ML-r2SCAN+rVV10 gives a (01-1) slab of triclinic Nb2Se9 in #2 (from the bulk band edges) an ionization potential of 5.0 eV. ML-DFT-HSE06 gives the (201) surface of CaCu2O3 in Cmmm (from the bulk band edges) an ionization potential of 5.5 eV. ML-DFT-HSE06 gives the (10-10) surface of La3Zn3Ge2SbO14 in P321 (from the bulk band edges) an ionization potential of 7.6 eV. ML-DFT-HSE06 gives a (10-10) slab of hexagonal Ac3AuSiSe7 in #173 (from the bulk band edges) an ionization potential of 5.7 eV. ML-DFT-r2SCAN predicts that a (110) slab of orthorhombic Nd3GaSe6 in #36 (from the bulk band edges) (remark: 4f levels left out) has an ionization potential of 5.7 eV. ML-DFT-HSE06 predicts that a (110) slab of M'-fergusonite EuTaO4 (from the bulk band edges) has an ionization potential of 7.8 eV. ML-DFT-HSE06 predicts that a (0001) slab of hexagonal LaInO3 in #185 (from the bulk band edges) has an ionization potential of 6.5 eV. ML-DFT-r2SCAN gives a (201) slab of tetragonal CaF2 in #136 (from the bulk band edges) an ionization potential of 8.7 eV. ML-DFT-r2SCAN gives a (010) slab of orthorhombic Sr2MnO4 in #55 (from the bulk band edges) an ionization potential of 3.3 eV. ML-DFT-HSE06 gives a (211) slab of cubic Mg4P6N12Te in #217 (from the bulk band edges) an ionization potential of 7.0 eV. ML-r2SCAN+rVV10 predicts that the (10-2) surface of CdV2O2F8 in P-1 (from the bulk band edges) has an ionization potential of 9.8 eV. ML-DFT-HSE06 gives a (001) slab of tetragonal B2AsP in #122 (from the bulk band edges) an ionization potential of 5.5 eV. ML-r2SCAN+rVV10 gives a (0001) slab of rhombohedral W19S36 in #146 (from the bulk band edges) an ionization potential of 5.6 eV. ML-DFT-HSE06 gives a (010) slab of triclinic Y2RhIrW2O12 in #2 (from the bulk band edges) an ionization potential of 6.0 eV. ML-r2SCAN+rVV10 gives a (101) slab of orthorhombic K2SnAs2 in #42 (from the bulk band edges) an ionization potential of 3.4 eV. ML-DFT-HSE06 predicts that a (010) slab of monoclinic Ba2TmTaO6 in #14 (from the bulk band edges) (remark: 4f levels left out) has an ionization potential of 7.0 eV. ML-r2SCAN+U gives a (211) slab of orthorhombic MgGaMoO4 in #74 (from the bulk band edges) an ionization potential of 5.3 eV. ML-DFT-r2SCAN gives the (010) surface of CaSe2O5 in Pbcn (from the bulk band edges) an ionization potential of 6.9 eV. ML-r2SCAN+rVV10 gives a (130) slab of orthorhombic Ca2ZnAs2 in #36 (from the bulk band edges) an ionization potential of 3.5 eV. ML-DFT-r2SCAN gives the (001) surface of AgZn2GaS4 in I-42m (from the bulk band edges) an ionization potential of 5.7 eV. ML-DFT-r2SCAN gives a (010) slab of triclinic Ca3GeSi2O9 in #2 (from the bulk band edges) an ionization potential of 6.3 eV. ML-DFT-HSE06 gives a (01-12) slab of rhombohedral Nd3AsTe3 in #161 (from the bulk band edges) (remark: 4f levels left out) an ionization potential of 4.7 eV. ML-DFT-r2SCAN predicts that a (0001) slab of rhombohedral Ca2SbH in #166 (from the bulk band edges) has an ionization potential of 2.7 eV. ML-DFT-HSE06 predicts that a (010) slab of orthorhombic BeZnPb2O4 in #63 (from the bulk band edges) has an ionization potential of 5.1 eV.